## NaTaWS4 (space group Pmmn, #59)
ML-DFT-r2SCAN results
hole effective mass: 0.75 mₑ

## Pb2O3 (space group P2/m)
ML-DFT-r2SCAN results
hole effective mass: 1.87 mₑ

## Tl3F8 (space group Pc, #7)
ML-r2SCAN+rVV10 results
hole effective mass: 7.2 mₑ

## C3H5N13O2 (space group C2/c, #15)
ML-r2SCAN+rVV10 results
hole effective mass: 9.7 mₑ

## C9H12Cl2NO4P (space group P-1, #2)
ML-r2SCAN+rVV10 results
hole effective mass: 12.1 mₑ

## K12Rb11Na4Tl3I30 (space group P-1)
ML-r2SCAN+rVV10 results
hole effective mass: 5.4 mₑ

## LiLa2US6 (space group P21/c, #14)
ML-HSE06 with spin-orbit coupling where it matters, averaged at 300 K, over all directions results
average effective mass of holes with the HSE06 hybrid functional: 9.8 mₑ

## FrCsRb4F6 (space group Immm, #71)
ML-DFT-r2SCAN results
hole effective mass: 2.45 mₑ

## Na3Al(HAsO4)(AsO4)(OH) (space group C2/m, #12)
ML-DFT-r2SCAN results
hole effective mass: 8.1 mₑ

## K2YUO4 (space group Amm2, #38)
ML-r2SCAN+rVV10 results
hole effective mass: 5.4 mₑ

## SrLa4Al6O16 (space group Pm, #6)
ML-DFT-r2SCAN results
hole effective mass: 2.02 mₑ

## Ba2Sr2SnGeSb2As2 (space group P-1, #2)
ML-r2SCAN+rVV10 results
hole effective mass: 0.93 mₑ

## Ca5(SbF4)F9 (space group P21/c, #14)
ML-r2SCAN+rVV10 results
hole effective mass: 7.3 mₑ

## Rb2CeCr2Se6 (space group C2/m)
ML-r2SCAN+rVV10 results
hole effective mass: 2.23 mₑ

## C6H10Pd2Br2N2S2 (space group P-1)
ML-r2SCAN+rVV10 results
hole effective mass: 7.2 mₑ

## K2HfBr5Cl (space group P21)
ML-r2SCAN+rVV10 results
hole effective mass: 2.44 mₑ

## CeMgCl6 (space group C2/m, #12)
ML-r2SCAN+rVV10 results
hole effective mass: 2.73 mₑ

## K3YIn2S6O18 (space group C2/c, #15)
ML-DFT-r2SCAN results
hole effective mass: 10.9 mₑ

## Mg2Sc2Te5 (space group R3m)
ML-r2SCAN+rVV10 results
hole effective mass: 0.65 mₑ

## Ca2Be2AsPF2 (space group R-3m, #166)
ML-DFT-r2SCAN results
hole effective mass: 0.53 mₑ

## Rb2C2 (space group Pnma, #62)
ML-r2SCAN, averaged at 300 K, over all directions results
direction-averaged hole mass: 4.3 mₑ

## Rb2LaUSe4 (space group P2/m, #10)
ML-r2SCAN+rVV10 results
hole effective mass: 2.91 mₑ

## Na2SnHf2O6(OH)2 (space group P-1, #2)
ML-DFT-r2SCAN results
hole effective mass: 7.0 mₑ

## ZnMn3O10 (space group P-1, #2)
ML-r2SCAN+U results
hole effective mass: 18.9 mₑ

## NdGaGe2O7 (space group P21/c, #14)
ML-DFT-r2SCAN results
hole effective mass: 5.4 mₑ

## HfZr2Ni4Sb4 (space group I-42m, #121)
ML-DFT-r2SCAN results
hole effective mass: 0.81 mₑ

## Cs2S2O6 (space group P63mc, #186)
ML-DFT-r2SCAN results
hole effective mass: 3.8 mₑ

## YGa(AsO4)2 (space group I-4m2, #119)
ML-DFT-r2SCAN results
hole effective mass: 3.11 mₑ

## GdOCl (space group Pnma, #62)
ML-DFT-r2SCAN results
hole effective mass: 2.91 mₑ

## Ca4Al2Sb2Se3 (space group P63/mmc, #194)
ML-HSE06 with spin-orbit coupling where it matters, averaged at 300 K, over all directions results
average effective mass of holes with the HSE06 hybrid functional: 0.302 mₑ

## C19H16O (space group Cc, #9)
ML-r2SCAN+rVV10 results
hole effective mass: 9.6 mₑ

## Fr14Zn2I15Br3 (space group Cmmm)
ML-r2SCAN+rVV10 results
hole effective mass: 4.3 mₑ